Rough figures, taken from calculations and perturbed at random

We ran approximate HSE06 on the Li-C pair (Li$_{\mathrm{i}}$–C$_{\mathrm{O}}$) in m-HfO$_{2}$ (remark: the host may rearrange around C_O–Li_i(+7); C_O–Li_i(+7) may not be converged; C_O–Li_i(+5) may not be converged) and found that its transition level above valence band (+7/+5) is 1.69 eV.
When the Si-N pair (Si$_{\mathrm{Al}}$–N$_{\mathrm{O}}$) in alpha-Al$_{2}$O$_{3}$ (space group R$\bar{3}$c) is calculated with approximate HSE06, the transition level above valence band (+3/+2) is 0.54 eV.
We ran approximate HSE06 on Ge on C's site next to a vacancy of C in C (space group Fd-3m) and found that its transition level above valence band (-1/-2) is 2.55 eV.
When the S-Hf pair (S$_{\mathrm{O}}$–Hf$_{\mathrm{Ga}}$) in beta-Ga$_{2}$O$_{3}$ is calculated with approximate HSE06, the transition level above valence band (+3/+1) is 1.63 eV.
When an In vacancy (V$_{\mathrm{In}}$) in cubic In$_{2}$O$_{3}$ is calculated with approximate HSE06, the transition level above valence band (0/-3) is 2.29 eV.
We ran approximate HSE06 on Al on Hf's site next to F on O's site in HfZrO4 (space group Pc) (an ordered alloy) and found that its transition level above valence band (0/-1) is 5.11 eV.
When O on P's site next to a vacancy of P in zinc-blende InP (space group F-43m) is calculated with approximate HSE06 (remark: the host may rearrange around O_P–v_P(+2); the host may rearrange around O_P–v_P(0)), the transition level above valence band (+2/0) is 0.55 eV.
When the Y-N pair (Y$_{\mathrm{Ge}}$–N$_{\mathrm{O}}$) in alpha-quartz GeO$_{2}$ (space group P3$_{1}$21) is calculated with approximate HSE06 (remark: N_O–Y_Ge can rearrange into a lower defect), the transition level above valence band (-1/-2) is 4 eV.
We ran approximate HSE06 on the vacancy-P pair (V$_{\mathrm{Ge}}$–P$_{\mathrm{Si}}$) in zinc-blende Si$_{0.5}$Ge$_{0.5}$ (chemically ordered alloy) (remark: P_Si–v_Ge(0) can rearrange into a lower defect; P_Si–v_Ge(-1) can rearrange into a lower defect) and found that its transition level above valence band (0/-1) is 0.43 eV.
We ran approximate HSE06 on the O-Al pair (O$_{\mathrm{N}}$–Al$_{\mathrm{Si}}$) in β-Si$_{3}$N$_{4}$ (space group P6$_{3}$/m) (remark: the host may rearrange around Al_Si–O_N(-2)) and found that its transition level above valence band (0/-2) is 4.76 eV.
We ran approximate HSE06 on the vacancy-Y pair (V$_{\mathrm{Al}}$–Y$_{\mathrm{Al}}$) in wurtzite AlN (space group P6$_{3}$mc) (remark: Y_Al–v_Al(+1) can rearrange into a lower defect; Y_Al–v_Al can rearrange into a lower defect; the host may rearrange around Y_Al–v_Al(+1)) and found that its transition level above valence band (+1/0) is 1.08 eV.
We ran approximate HSE06 on F on O's site next to Mg on Si's site in α-quartz SiO2 (space group P3221) and found that its transition level above valence band (0/-1) is 1.91 eV.
When the Si-Mg pair (Si$_{\mathrm{Sc}}$–Mg$_{\mathrm{Sc}}$) in cubic Sc$_{2}$O$_{3}$ (space group Ia$\bar{3}$) is calculated with approximate HSE06, the transition level above valence band (+1/0) is 0.86 eV.
We ran approximate HSE06 on the H-C pair (H$_{\mathrm{i}}$–C$_{\mathrm{i}}$) in diamond cubic Si (space group Fd$\bar{3}$m) and found that its transition level above valence band (+1/0) is 1.14 eV.
When the N-Ga pair (N$_{\mathrm{O}}$–Ga$_{\mathrm{Mg}}$) in rock-salt MgO is calculated with approximate HSE06, the transition level above valence band (+1/0) is 1.5 eV.
We ran approximate HSE06 on the Ti-C pair (Ti$_{\mathrm{Mo}}$–C$_{\mathrm{S}}$) in molybdenite (MoS$_{2}$) (space group P6$_{3}$/mmc) and found that its transition level above valence band (-1/-2) is 0.87 eV.
When the Ga-Ag pair (Ga$_{\mathrm{Zn}}$–Ag$_{\mathrm{Zn}}$) in wurtzite ZnO (space group P6$_{3}$mc) is calculated with approximate HSE06, the transition level above valence band (+1/0) is 1.02 eV.
We ran approximate HSE06 on the O-Ga pair (O$_{\mathrm{i}}$–Ga$_{\mathrm{Si}}$) in 4H-SiC and found that its transition level above valence band (0/-1) is 1.5 eV.
When the vacancy-In pair (V$_{\mathrm{Ga}}$–In$_{\mathrm{Ga}}$) in ZB GaAs is calculated with approximate HSE06 (remark: In_Ga–v_Ga can rearrange into a lower defect), the transition level above valence band (-2/-3) is 0.3 eV.
We ran approximate HSE06 on Sr on La's site next to a vacancy of Al in rhombohedral LaAlO3 (space group R-3c) (remark: the host may rearrange around Sr_La–v_Al(0)) and found that its transition level above valence band (0/-4) is 1.33 eV.
We ran approximate HSE06 on the vacancy-F pair (V$_{\mathrm{O}}$–F$_{\mathrm{O}}$) in bromellite (BeO) and found that its transition level above valence band (+1/0) is 6.79 eV.
When the Li-vacancy pair (Li$_{\mathrm{i}}$–V$_{\mathrm{Ge}}$) in diamond-cubic Ge is calculated with approximate HSE06 (remark: the atom fills the vacancy), the transition level above valence band (-1/-2) is 0.22 eV.
We ran approximate HSE06 on the Mg-C pair (Mg$_{\mathrm{B}}$–C$_{\mathrm{N}}$) in zinc-blende BN and found that its transition level above valence band (+1/0) is -0.11 eV.
When the H-Y pair (H$_{\mathrm{i}}$–Y$_{\mathrm{Zr}}$) in monoclinic ZrO$_{2}$ is calculated with approximate HSE06, the transition level above valence band (+1/0) is 0.23 eV.